Machine-learning estimates, not calculations

| Formula | Symmetry | Case | Method | Remark | Result |
|---|---|---|---|---|---|
| 4H-SiC | P63mc | F on Si's site next to interstitial Cr | ML-HSE06 | shallow levels aren't counted | trap level E_t − E_v (0/-) 2.08 eV |
| monoclinic HfO2 | #14 | Li-on-Hf substitution paired with a Si-on-Hf substitution | estimated HSE06 | - | pair binding energy (Li_Hf[0] + Si_Hf[0] → (Li_Hf–Si_Hf)[0], isolated defects minus complex) 1.25 eV |